| Formula | Symmetry | Case | Theory | Remark | Result |
|---|---|---|---|---|---|
| Cd2TiO4 | P4322, no. 95 | - | ML-r2SCAN | - | me* 0.51 m0 |
| PbS2O3 | Pbca, no. 61 | - | ML-r²SCAN+rVV10 | - | estimated energy gap 3.62 eV |
| Fe5Rh | Cmmm, no. 65 | (151) surface plane | ML-r2SCAN | - | specific surface energy 2.58 J/m² |
| GaSiTe | P63mc, no. 186 | Ga vacancy migration, ion charge: 2, path: the easiest | ML-HSE06 on a learned potential's paths | - | barrier height for migration 1.09 eV |
| CaGaB2O5(OH) | Pna21, no. 33 | Ga_Ca defect | ML-r²SCAN with HSE06 band edges | further charges may be stable | transition level ε(+/0) measured from the VBM 4.10 eV |
| junction between AlxGa1−xSb (x = 0.375) and In0.875Ga0.125As0.75Sb0.25, pseudomorphic on GaSb(001) | - | - | ML-HSE06+SOC | this method failed a lab check | conduction band offset of In0.875Ga0.125As0.75Sb0.25 with respect to Al0.375Ga0.625Sb -1.16 eV |
| double-layer V2O5 | - | - | ML-r²SCAN+rVV10 | this method failed a lab check | ideal work of separation 0.435 J/m² |
| MnNi5 | P4/mmm, no. 123 | (101) surface plane | ML-RPBE | - | RPBE Ead(CH3) 0.61 eV |
| a-Ge0.54Sn0.33W0.13O2.13 | - | - | ML-r²SCAN with HSE06's shift | a learned potential made the glass; this method failed a lab check | estimated optical band gap Eg from the Tauc plot 3.88 eV |
| BeCd3S4 | Pmn21, no. 31 | v_Be defect | ML-r²SCAN+rVV10 with HSE06 band edges | further charges may be stable | transition level ε(0/-) measured from the VBM 1.18 eV |
| Fddd TiSi2(111) on R-3m NaLuS2(10-14) | - | - | ML-r²SCAN+rVV10 with HSE06 band edges | this method failed a lab check | Schottky barrier Φn 1.19 eV |
| Zr16TiNb8Tc2 | R-3m, no. 166 | - | ML-r2SCAN | - | ΔHf 0.01 eV per atom |